formula & space group & case & functional & remark & result \\
\hline
Al$_{4}$HfMn & #65 & (131)-oriented surface & ML-RPBE & - & RPBE-calculated chlorine adsorption energy ΔE_Cl* -1.57 eV \\
Rh$_{2}$YZn$_{2}$ & #189 & single Rh ↔ Zn site swap, charge: 0 & ML-r2SCAN & - & energy required to interchange two atoms on nearby lattice sites 0.84 eV \\
Fm-3m LiF(100) on I222 Ag2BaSnSe4(001) & - & - & ML-r2SCAN+rVV10 with HSE06 band edges & - & valence band discontinuity ΔE$_{v}$ (positive if higher in LiF) -4.85 eV \\
Fe$_{2}$MoRh$_{5}$ & #139 & (111)-oriented surface & ML-r2SCAN & - & surface energy σ 2.56 J m-2 \\
Ca2N on AlSb(110) & - & - & ML-r2SCAN & - & interfacial energy γ -0.44 J m-2 \\
SrY2Si3O10 & P-1 & N on O's site & ML-DD-RSH-CAM & further charges may be stable & charge-state transition level (+1/0) referenced to the VBM 3.00 eV \\
amorphous Si48Ge9Te43 & - & - & ML-r2SCAN+rVV10 & a learned potential made the glass & density 4.16 g/cm³ \\
RbErS$_{2}$(10$\bar{1}$4) covered by SrS(100) & - & - & ML-r2SCAN+rVV10 with HSE06 band edges & 4f levels left out & valence band discontinuity ΔE$_{v}$ (positive if higher in SrS) -0.17 eV \\
CoRhSi & #62 & (210)-oriented surface & ML-PBEsol & - & work function Φ 4.99 eV \\
Sc3GaCu8F24 & P4mm & - & ML-r2SCAN & - & E$_{f}$ -2.54 eV per atom \\
La$_{2}$O$_{3}$ & #43 & O$_{i}$ & ML-r2SCAN with HSE06 band edges & further charges may be stable & charge-state transition level (+1/0) referenced to the VBM 0.61 eV \\
Li3Ge2SbSeS5 & P1 & - & ML-r2SCAN & - & valence-band hole effective mass 1.07 m0 \\
Ca$_{3}$Fe$_{4}$O$_{14}$Th$_{3}$ & #55 & - & ML-HSE06 & - & predicted band gap 1.09 eV \\
IrTe$_{2}$/Si(100) stack & - & - & ML-r2SCAN with HSE06 band edges & this method failed a lab check & Schottky barrier height for electrons 0.58 eV \\
Li$_{3}$Pb$_{4}$S$_{7}$Se$_{6}$UY$_{2}$ & #129 & (001)-oriented surface & ML-r2SCAN+rVV10 & - & ionization energy 5.15 eV \\
Al$_{5}$In$_{2}$Mg$_{2}$MnRuSc$_{2}$ & #160 & - & ML-r2SCAN & - & G-modulus 53 GPa \\
amorphous nickel-phosphorus-nitrogen (72 at.% Ni, 12 at.% P and 16 at.% N) & - & - & ML-r2SCAN & a learned potential made the glass; the modulus is about 15% above a fully relaxed glass's & Young's modulus E 120 GPa \\
AgCsS$_{3}$Si & #63 & (010)-oriented surface & ML-r2SCAN+rVV10 & - & ionization energy 3.51 eV \\
AuIn$_{5}$Sc$_{6}$ & #166 & (0001)-oriented surface & ML-r2SCAN & - & work function Φ 3.54 eV \\
amorphous Si73B27 oxynitride with 46% N & - & - & ML-r2SCAN+rVV10 & a learned potential made the glass & density 2.47 g/cm³ \\
LaZn3Cd2P7 & C2 & - & ML-r2SCAN+rVV10 & - & r2SCAN-BTE orientationally averaged lattice thermal conductivity at room temperature in the isotopically pure limit 2.52 W m-1 K-1 \\
crystalline MoAl on amorphous HfSiO4 & - & - & ML-r2SCAN & a learned potential made the glass; this method failed a lab check & eWF 4.14 eV \\
As$_{3}$Fr$_{3}$Ni$_{2}$Zn & #38 & - & ML-r2SCAN+rVV10 & - & E$_{f}$ -0.42 eV per atom \\
Re(0001) on B-ended AlB2(10−14) (aluminium diboride structure) & - & - & ML-r2SCAN+rVV10 & this method failed a lab check & work of separation W$_{sep}$ 4.01 J m-2 \\